Machine-learning estimates, not calculations

I4/mmm Hf3Te2(001) on Fd-3m LuRh2(111) | surrogate r²SCAN+rVV10 | work of separation: 1.38 J/m²
cubic gallium antimonide (100)/cubic cesium auride (110) | surrogate r²SCAN+rVV10 | work of separation: 0.69 J/m²
monoclinic zirconium tritelluride (10-1)/antifluorite diiridium phosphide (110) | surrogate r²SCAN+rVV10 | work of separation: 1.86 J/m²
monoclinic tantalum triselenide (10-2)/trigonal dititanium oxide (01-11) | surrogate r²SCAN+rVV10 | work of separation: 1.89 J/m²
tetragonal niobium arsenide (101)/cubic antiperovskite Ca3PN(110) | surrogate r²SCAN+rVV10 (remark: this method failed a lab check: work of separation) | work of separation: 1.23 J/m²
P63/mmc Ti2GaN(0001) on Cmc21 Al4CO4(110) | surrogate r²SCAN+rVV10 (remark: this method failed a lab check: work of separation) | work of separation: 1.78 J/m²
tetragonal PdHg(110)/α-MoB(001) | surrogate r²SCAN+rVV10 | work of separation: 2.43 J/m²
trigonal Ni2In3(10-10)/orthorhombic cesium lead bromide (010) | surrogate r²SCAN+rVV10 (remark: this method failed a lab check: work of separation) | work of separation: 0.73 J/m²
hexagonal Pt2Si3(0001)/orthorhombic Ca3AsN(110) | surrogate r²SCAN+rVV10 (remark: this method failed a lab check: work of separation) | work of separation: 1.8 J/m²
trigonal tantalum hemicarbide (0001)/cubic zinc sulfide (110) | surrogate r²SCAN+rVV10 (remark: this method failed a lab check: work of separation) | work of separation: 2.66 J/m²
yttrium(0001) on BaO-terminated barium zirconate (001) | surrogate r²SCAN+rVV10 (remark: this method failed a lab check: a work of adhesion's change between two substrates) | work of separation: 1.3 J/m²
P6/mmm LaCu2(0001) on I4/mmm TaNi2(112) | surrogate r²SCAN+rVV10 | work of separation: 3.57 J/m²